Estimates, from a fitted model

# ML-estimated c-axis length [nm]; ML-estimated linear thermal expansion coefficient [10⁻⁶/K]; ML-estimated formation enthalpy per atom [eV/atom]; ML-estimated melting point [kelvin]; ML-estimated thermal conductivity κ [W/(m K)]
Rb₂CuH₄Se₂Br₄ (P4₂/mnm), 0.871, 29.0, -0.86, 499, 0.61
FeSi1.6Ge0.4 (P4/mmm), 0.600, 9.9, -0.28, 1431, 14
Ho₅In₂Sb (I4/mcm), 0.796, 13.0, -0.68, 1644, 2.7
K₅Pb₂S₆ (P3̄1m), 0.918, 28.1, -0.97, 888, 1.0
PrMgSbO (P4/nmm), 1.099, 12.8, -2.02, 1858, 3.2
YbAu₄.₄₁Al₈Si₀.₅₉ (P4/mmm), 1.192, 13.3, -0.45, 1278, 19
RbScSe₂ (R3̄m), 2.496, 16.9, -1.83, 1588, 2.1
Rb₂NiH₂C₄N₄O (P6₁), 1.004, 23.4, -0.33, 704, 1.4